Formula & Space group & System & Functional & Ionization potential [eV] \\
\hline
C8H17N5O2 & No. 142 & (101) facet & ML-r2SCAN meta-GGA & 5.4 \\
NaCs2P3O9 & No. 146 & (01-12) facet & ML-r2SCAN+rVV10 & 6.3 \\